Surrogate-model predictions for materials that may not exist (not first-principles results):

Formula; Space group; Case; Theory; Remark; Result
Hf3Rh5/SiGe(110) interface; -; -; ML-r²SCAN with HSE06 band edges; this method failed a lab check; electron injection barrier 0.7 eV
TmCuS2 (thulium copper sulfide); Pnma, no. 62; (101) surface; ML-r2SCAN; 4f levels left out; ionization potential (IP) 5.0 eV
amorphous H22Cu36N20C22 at 1.978 g/cm³; -; -; ML-r²SCAN+rVV10; a learned potential made the glass; formation energy per atom 0.2 eV per atom
InOF(001) surface; P4/nmm, no. 129; from the bulk band edges; ML-HSE06; -; ionization potential (IP) 9.3 eV
C12H14N2O(011) surface; P-1, no. 2; from the bulk band edges; ML-HSE06; -; ionization potential (IP) 5.6 eV
LaMo2AsO9; C2/c; -; ML-HSE06; -; estimated band gap 4.5 eV
PtF4 (platinum fluoride); Fdd2, no. 43; H_i; ML-HSE06; further charges may be stable; (0/+) CTL above the VBM 1.5 eV
intermetallic PtBi2(001) surface; I4/mmm, no. 139; -; ML-r2SCAN; -; E_surf 0.2 J m-2
RbYCd2S4 (rubidium yttrium cadmium sulfide); R3m, no. 160; P_S; an ML model of the study of a defect (r²SCAN+rVV10, against HSE06's band edges, with one trapped carrier's self-interaction removed); further charges may be stable; E_f(defect) at E_F = (E_V + E_C)/2 for the most favorable chemical potentials 1.1 eV
Cu2CdGeTe3S; Cm, no. 8; Sb_Ge; ML-HSE06; further charges may be stable; (0/+) CTL above the VBM 0.5 eV
Ca6Te3SeS2; C2/m; -; ML-r²SCAN+rVV10; -; effective mass of a hole (m*_h) 0.6 m0
LaScO3/KxNa1−xSbO3 (x = 0.5) heterojunction (substrate: SrTiO3(001)); -; -; an ML model of a dielectric-dependent hybrid+SOC; this method failed a lab check; barrier height for holes going from LaScO3 to K0.5Na0.5SbO3 0.7 eV
non-crystalline SiTiSrON (20.6 at.% Si, 10.9 at.% Ti, 6 at.% Sr, 49.4 at.% O and 13.1 at.% N); -; -; an ML model of a learned potential; -; mass density ρ_m 3.3 g cm⁻³
Nb(110) in contact with CaWO4(112) (scheelite type); -; -; ML-r²SCAN+rVV10 with HSE06 band edges; -; electron injection barrier 1.1 eV
Ni2CoGe2; P-3m1; -; ML-r2SCAN; -; room-temperature resistivity 12 μΩ·cm
CoZr/a-HfO2 gate stack; -; -; ML-r2SCAN; a learned potential made the glass; work of adhesion W_ad for rigid separation 3.3 J m-2
Ru(0001) on N-ended Ta2N(0001) (ε-Fe2N structure); -; -; ML-r²SCAN+rVV10; this method failed a lab check; work of separation (WoS) 3.1 J m-2
CsRbAg6S4 (cesium rubidium silver sulfide); C2/m, no. 12; -; ML-G0W0 with spin-orbit coupling; -; estimated band gap 1.3 eV
intermetallic NiCuZn2(112) surface; I4/mmm, no. 139; -; ML-r2SCAN; -; WF 4.8 eV
La2Cu6P5 (lanthanum copper phosphide); I4/mmm, no. 139; -; ML-r2SCAN; -; heat of formation -0.6 eV per atom
ZrGe2/InP(110) interface; -; -; ML-r²SCAN with HSE06 band edges; this method failed a lab check; electron injection barrier 0.3 eV
amorphous Al34Si33Sr28Ti5 oxynitride with 21% N; -; -; ML-r2SCAN; a learned potential made the glass; estimated bandgap with tail states 3.0 eV
ZnMoO4 (zinc molybdenum oxide); C2/c, no. 15; -; ML-r²SCAN+rVV10; -; estimated band gap 3.0 eV
BiMnSe2I; Pnma, no. 62; at a temperature of 300 K; ML-r²SCAN+rVV10; -; lattice thermal conductivity without isotope scattering 1.0 W/mK